Surrogate-model predictions

We ran ML-estimated r2SCAN+rVV10 on a LaOBr(001)/CaNb<sub>2</sub>O<sub>4</sub>(100) stack and found that its work of separation is 0.56 J/m².